ML-r²SCAN with hybrid band edges gives the amorphous samarium oxide/4H-SiC interface (remark: a learned potential made the glass; this method failed a lab check; 4f levels left out) a conduction band discontinuity (Sm₂O₃ relative to 4H-SiC) of -0.41 eV.

ML-r²SCAN with hybrid band edges predicts that the amorphous thulium borate/4H-SiC interface (remark: a learned potential made the glass; this method failed a lab check; 4f levels left out) has a conduction band discontinuity (TmBO₃ relative to 4H-SiC) of 1.42 eV.

ML-r²SCAN with hybrid band edges gives the amorphous Nb₀.₉Ta₀.₁O₂.₅/gallium nitride interface (remark: a learned potential made the glass; this method failed a lab check) a conduction band discontinuity (Nb₀.₉Ta₀.₁O₂.₅ relative to GaN) of 0.78 eV.

ML-r²SCAN with hybrid band edges gives the amorphous Ti₀.₈Hf₀.₂O₂/tungsten disulfide monolayer interface (remark: a learned potential made the glass; this method failed a lab check) a conduction band discontinuity (Ti₀.₈Hf₀.₂O₂ relative to WS₂) of 0.21 eV.

ML-r²SCAN with hybrid band edges gives the amorphous GaNbSe₄/gallium nitride interface (remark: a learned potential made the glass; this method failed a lab check) a conduction band discontinuity (GaNbSe₄ relative to GaN) of 0.82 eV.

ML-r²SCAN with hybrid band edges gives the amorphous Al₀.₅Nd₀.₅O₁.₀₉N₀.₂₇/gallium nitride interface (remark: a learned potential made the glass; this method failed a lab check; 4f levels left out) a conduction band discontinuity (Al₀.₅Nd₀.₅O₁.₀₉N₀.₂₇ relative to GaN) of 1.54 eV.

ML-r²SCAN with hybrid band edges gives the amorphous scandium tantalate/gallium antimonide interface (remark: a learned potential made the glass; this method failed a lab check) a conduction band discontinuity (ScTaO₄ relative to GaSb) of 1.76 eV.

ML-r²SCAN with hybrid band edges predicts that the amorphous Ti₀.₅Zr₀.₅O₁.₄₅N₀.₃₆/silicon interface (remark: a learned potential made the glass; this method failed a lab check) has a conduction band discontinuity (Ti₀.₅Zr₀.₅O₁.₄₅N₀.₃₆ relative to Si) of 0.15 eV.

ML-r²SCAN with hybrid band edges gives amorphous Sr0.8Nb0.2O1.3 on 4H-SiC (remark: a learned potential made the glass; this method failed a lab check) a conduction band discontinuity (Sr₀.₈Nb₀.₂O₁.₃ relative to 4H-SiC) of -0.46 eV.

ML-r²SCAN with hybrid band edges predicts that amorphous Tm1O0.91N0.39 on 4H-SiC (remark: a learned potential made the glass; this method failed a lab check; 4f levels left out) has a conduction band discontinuity (Tm₁O₀.₉₁N₀.₃₉ relative to 4H-SiC) of -0.31 eV.

ML-r²SCAN with hybrid band edges gives the amorphous Ga₀.₆Ti₀.₄O₁.₄₆P₀.₁₆/4H-SiC interface (remark: a learned potential made the glass; this method failed a lab check) a conduction band discontinuity (Ga₀.₆Ti₀.₄O₁.₄₆P₀.₁₆ relative to 4H-SiC) of 0.17 eV.

ML-r²SCAN with hybrid band edges predicts that the amorphous Si₀.₈Al₀.₂O₁.₃₈N₀.₃₅/silicon interface (remark: a learned potential made the glass; this method failed a lab check) has a conduction band discontinuity (Si₀.₈Al₀.₂O₁.₃₈N₀.₃₅ relative to Si) of 2.43 eV.

ML-r²SCAN with hybrid band edges predicts that amorphous MgSrO2 on GaN (remark: a learned potential made the glass; this method failed a lab check) has a conduction band discontinuity (MgSrO₂ relative to GaN) of 1.18 eV.

ML-r²SCAN with hybrid band edges gives the amorphous Ca₀.₆Sc₀.₄O₁.₂/4H-SiC interface (remark: a learned potential made the glass; this method failed a lab check) a conduction band discontinuity (Ca₀.₆Sc₀.₄O₁.₂ relative to 4H-SiC) of -0.06 eV.

ML-r²SCAN with hybrid band edges predicts that the amorphous Al₀.₅Si₀.₅O₀.₃₉N₀.₉₁/silicon interface (remark: a learned potential made the glass; this method failed a lab check) has a conduction band discontinuity (Al₀.₅Si₀.₅O₀.₃₉N₀.₉₁ relative to Si) of 1.46 eV.

ML-r²SCAN with hybrid band edges predicts that the amorphous lutetium oxide/gallium antimonide interface (remark: a learned potential made the glass; this method failed a lab check) has a conduction band discontinuity (Lu₂O₃ relative to GaSb) of 2.12 eV.